Surrogate-model predictions for real and hypothetical materials (not simulated directly):

Cd1 Na1 O6 Y3 (R3m) by ML-HSE06 → estimated band gap 4.14 eV
C15H18ClNO (P-1) by ML-HSE06 → estimated band gap 4.23 eV